Surrogate-model predictions

NbSe<sub>2</sub> (0001)/In (110); ML-r²SCAN+rVV10; separation work: 0.77 J/m2
MnPt (110)/CaF<sub>2</sub> (110); ML-r²SCAN+rVV10 (remark: this method failed a lab check: work of separation); separation work: 0.93 J/m2
LaPO<sub>4</sub> (010) (monazite structure) with an Ir (111) overlayer; ML-r²SCAN+rVV10 (remark: this method failed a lab check: a work of adhesion's change between two substrates); ideal work of separation (W<sub>sep</sub>): 0.72 J/m2
TmAu (111)/TiSi<sub>2</sub> (010) [Fddd]; ML-r²SCAN+rVV10; separation work: 3.12 J/m2
LaS (100)/VNi<sub>3</sub> (112); ML-r²SCAN+rVV10; separation work: 2.46 J/m2
Ag<sub>2</sub>F (01-11)/PdCoO<sub>2</sub> (0001); ML-r²SCAN+rVV10; separation work: 2.57 J/m2
Os (10-11)/CuAl<sub>2</sub> (110); ML-r²SCAN+rVV10; separation work: 4.82 J/m2
Ir (111)/HfIr<sub>3</sub> (111); ML-r²SCAN+rVV10; separation work: 6.07 J/m2